Surrogate-model predictions

Cu2ZnSiTe4 (110) [I-42m] covered by RuAl (110) [Pm-3m] by ML-estimated r2SCAN+rVV10 (remark: this method failed a lab check: work of separation) -> work of separation 1.4 J m-2
YNiSb (110) [F-43m] covered by HgPo (110) [Fm-3m] by ML-estimated r2SCAN+rVV10 (remark: this method failed a lab check: work of separation) -> work of separation 2 J m-2
P63/mmc MoSe2(0001) on Fm-3m Mg2Sn(111) by ML-estimated r2SCAN+rVV10 -> work of separation 0.5 J m-2
Si2CN4 (100) [Aea2] covered by NiMnSb (110) [F-43m] by ML-estimated r2SCAN+rVV10 (remark: this method failed a lab check: work of separation) -> work of separation 1.3 J m-2
CaSe (100) [Fm-3m] covered by AgAlO2 (10-10) [P6_3/mmc] by ML-estimated r2SCAN+rVV10 -> work of separation 0.5 J m-2
P4/mmm CoPt(101) on Pm-3m MgPd(110) by ML-estimated r2SCAN+rVV10 -> work of separation 3.3 J m-2
SiC2N4 (100) [Pn-3m] covered by Ta4N5 (001) [I4/m] by ML-estimated r2SCAN+rVV10 (remark: this method failed a lab check: work of separation) -> work of separation 2 J m-2
BaZnOS (001) [Cmcm] covered by FePt (100) [P4/mmm] by ML-estimated r2SCAN+rVV10 (remark: this method failed a lab check: work of separation) -> work of separation 1.2 J m-2
AlGaAs2 (112) [P-4m2] [zincblende (110)] covered by Pd4Se (100) [P-42_1c] by ML-estimated r2SCAN+rVV10 (remark: this method failed a lab check: work of separation) -> work of separation 2.4 J m-2
I4/mcm Ta5Si3(110) on P63/mmc Ti(0001) by ML-estimated r2SCAN+rVV10 -> work of separation 5.1 J m-2
P4132 Nb3Al2C(110) on Pnma Ni2Si(001) by ML-estimated r2SCAN+rVV10 -> work of separation 4.2 J m-2
SrNb2O6 (011) [P2_1/c] covered by YSi2 (001) [I4_1/amd] by ML-estimated r2SCAN+rVV10 (remark: this method failed a lab check: work of separation) -> work of separation 0.8 J m-2
Ta (110)/Y-terminated aluminium diboride-type YB2 (0001) stack by ML-estimated r2SCAN+rVV10 (remark: this method has passed no lab check, and failed one on pairs that react) -> work of separation 2.9 J m-2
TaSi2 (0001) [P6_422] covered by TmTl (110) [Pm-3m] by ML-estimated r2SCAN+rVV10 -> work of separation 2.6 J m-2
Y2Ge2O7 (001) [P4_32_12] covered by TaN (100) [Fm-3m] by ML-estimated r2SCAN+rVV10 (remark: this method failed a lab check: work of separation) -> work of separation 1.5 J m-2
Mo3Ga (110) [Pm-3n] covered by Gd2BiO2 (001) [I4/mmm] by ML-estimated r2SCAN+rVV10 -> work of separation 3.4 J m-2